Estimates, from a fitted model

Table. ML-estimated atomic volume [Å³].
BaCo0.8Mn0.2SnSe4 | 28.3
BaTiSiO5 | 13.19
Ba5MoO8 | 17.97
WSeBr4NF5 | 22.6
CaCrLaNaO6 | 13.80
KBa2Sb4NO15 | 14.87
CaNd2Ta2O9 | 13.42
Mn2MgWO6 | 11.12
P-1 Ho2CuW2S2O14 | 12.78
CeH7C2NO8 | 9.63
Ti2Zr3C2Sn3 | 17.30
K2HScSi6O15 | 13.31
Cs3H5Pd | 23.2
P21/m BaHo2Si3O10 | 13.48
Cs3Cu3Cl7.7Br0.3OH | 26.4
Zr2MnGe3 | 17.03
BaCuTeO6 | 14.84
BaLa2CdS5 | 25.4
Eu0.8Y1.2Ti2O7 | 11.85
Co2SnPt | 14.04
P6/mmm LiK2N | 24.3
SnAs0.75P0.25Se | 25.2
In3FeB7 | 10.74
ZnPrSn2S6 | 22.3